{"compound": "K₂Ca₆Nb₄Si₃O₂₃", "space_group": "P1̄", "system": "for T = 300 K", "method": "ML-r2SCAN", "coherences' conductivity κ_C as a percentage of total lattice thermal conductivity": 30}
{"compound": "sodium silver phosphide Na₂AgP", "space_group": "Cmcm", "method": "ML-r²SCAN+rVV10", "speed of longitudinal sound waves [km/s]": 4.2}
{"compound": "strontium palladium germanide SrPd₄Ge₁₂", "space_group": "Im3̄", "method": "ML-r2SCAN", "lowest-energy plasmon [eV]": 16}
{"compound": "Ag₂Mg₂P₂S₁₁", "space_group": "Pnma", "method": "ML-r²SCAN+rVV10", "hole effective mass along the c axis [mₑ]": 3}
{"compound": "PbEuBr4", "space_group": "C2/c", "method": "ML-r²SCAN+rVV10", "energy separation to the next conduction band of the same spin [eV]": 0.3}
{"compound": "calcium mercury selenide CaHgSe₂", "space_group": "Pm", "method": "ML-r²SCAN+rVV10", "C12 [GPa]": 23}
{"compound": "indium gallium telluride In₅Ga₃Te₂₀", "space_group": "P1", "method": "ML-r²SCAN+rVV10", "electron effective mass along c [mₑ]": 0.8}
{"compound": "lithium nickel yttrium oxide LiNiYO₃", "space_group": "Cm", "method": "ML-r²SCAN+U", "modulus of elasticity [GPa]": 164}
{"compound": "barium aluminum oxide BaAl₂O₄", "space_group": "Ama2", "method": "ML-r2SCAN", "largest effective e_31 of a substrate-clamped film [C m⁻²]": 0.8}
{"compound": "Mg-Ta-Pd compound MgTa₂Pd₉", "space_group": "P4/mmm", "method": "ML-r2SCAN", "CIE 1976 lightness": 83}
{"compound": "Zn2FeRuO6", "space_group": "R3", "method": "ML-r²SCAN+U and HSE06", "largest ω_LO among the polar modes [1/cm]": 714}
{"compound": "Na₄Nd₄Mn₄NiO₁₆", "space_group": "P4bm", "method": "ML-r²SCAN+U", "remark": "4f levels left out", "predicted E_g (direct) [eV]": 0.7}
{"compound": "cerium aluminum telluride CeAlTe₂", "space_group": "P6₃/mmc", "method": "ML-r2SCAN", "average imaginary part of the interband relative permittivity (800–2500 nm)": 8}
{"compound": "molybdenum tungsten sulfide Mo₃W₂S₁₀", "space_group": "C2/c", "method": "ML-r²SCAN and r²SCAN+rVV10", "largest ω_LO among the polar modes [1/cm]": 474}
{"compound": "Ge₃Bi₂₄ThLa₁₂Se₁₂S₄", "space_group": "Cm", "method": "ML-r2SCAN", "DOS at the Fermi level [per eV per atom]": 0.17}
{"compound": "dysprosium bismuth selenide DyBiSe₃", "space_group": "R3m", "system": "(112̄0) face", "method": "ML-r²SCAN+rVV10", "remark": "4f levels left out", "predicted band gap energy at the crystal face [eV]": 1.2}
{"compound": "MgZn4S5", "space_group": "P3m1", "method": "ML-r²SCAN, of the electrons alone, at long wavelengths", "index of refraction (n)": 2.2}
{"compound": "(010) Se₂Pd₃S₈ surface", "space_group": "Pbam", "method": "ML-r2SCAN", "predicted band gap energy at the crystal face [eV]": 1.0}
{"compound": "C2H3AgN4", "space_group": "C2/c", "method": "ML-r²SCAN+rVV10", "speed of longitudinal sound waves [km/s]": 3.8}
{"compound": "Ni₂Si(100) grown on InSe(0001) (P6₃/mmc)", "method": "ML-r²SCAN+rVV10", "interfacial dipole shift [eV]": -0.1}
{"compound": "MnNi6Ir", "space_group": "Fm-3m", "method": "ML-r2SCAN", "absolute value of the spin polarization at E_F [%]": 52}
{"compound": "Au-Ir-Zn compound Au₄IrZn", "space_group": "I4/mcm", "method": "ML-r2SCAN", "average imaginary part of the interband relative permittivity (800–2500 nm)": 42}
{"compound": "cadmium chromium fluoride Cd₂CrF₆", "space_group": "P4₂/mnm", "method": "ML-HSE06", "optical polarizability [Å³ per formula unit]": 10}
{"compound": "copper calcium vanadium oxide CuCaVO₄", "space_group": "Cmcm", "method": "ML-r2SCAN", "lattice contribution to the static dielectric constant": 8}
{"compound": "CdLa2PdO6", "space_group": "P2/c", "method": "ML-r2SCAN", "C66 [GPa]": 49}
{"compound": "B₂H₈N₄O₄Se", "space_group": "P1̄", "method": "ML-r²SCAN+rVV10 shifted to the HSE06 gap", "static index of refraction (electronic only)": 1.6}
{"compound": "CaSe2O5", "space_group": "Pbcn", "system": "N on O's site", "method": "ML-DD-RSH-CAM", "remark": "further charges may be stable", "(0/−) charge transition level below the CBM [eV]": 3.7}
{"compound": "Sc₄Se₂S₃", "space_group": "C2/m", "method": "ML-r2SCAN", "C11 [GPa]": 129}
{"compound": "Ga₂Sb₂C₄N₂H₁₆S₇", "space_group": "C2/c", "method": "ML-r2SCAN", "phonon free energy at 600 K [meV per atom]": 85}
{"compound": "yttrium zinc copper phosphide YZnCuP₂", "space_group": "P3m1", "method": "ML-r²SCAN shifted to the HSE06 gap", "long-wavelength refractive-index anisotropy": 0.09}
{"compound": "potassium tin mercury antimonide K₂Sn₃HgSb₃", "space_group": "P1̄", "method": "ML-r²SCAN+rVV10", "phonon free energy at 298 K [meV per atom]": -73}
{"compound": "CuPd", "space_group": "P-6m2", "method": "ML-r2SCAN", "DOS at the Fermi level [per eV per atom]": 0.48}